Estimates from a network trained on simulations for possibly hypothetical materials (not first-principles results):

formula; functional; remark; work of separation [J/m^2]
LuOCl bilayer; ML-r²SCAN+rVV10; this method failed a lab check; 0.295
TlSiTe3 bilayer; ML-r²SCAN+rVV10; this method failed a lab check; 0.307
Ni2SbTe2 bilayer; ML-r²SCAN+rVV10; this method failed a lab check; 0.423
ScSbS3 bilayer; ML-r²SCAN+rVV10; this method failed a lab check; 0.281
WCo2Se4 bilayer; ML-r²SCAN+rVV10; this method failed a lab check; 0.342
HfTeS bilayer; ML-r²SCAN+rVV10; this method failed a lab check; 0.278
Nb2CSe2 bilayer; ML-r²SCAN+rVV10; this method failed a lab check; 0.386
NiS bilayer; ML-r²SCAN+rVV10; this method failed a lab check; 0.454
Pd5AlBr2 bilayer; ML-r²SCAN+rVV10; this method failed a lab check; 0.383
Au2S5 bilayer; ML-r²SCAN+rVV10; this method failed a lab check; 0.315
YTe2S bilayer; ML-r²SCAN+rVV10; this method failed a lab check; 0.390
bilayer AuS; ML-r²SCAN+rVV10; this method failed a lab check; 0.377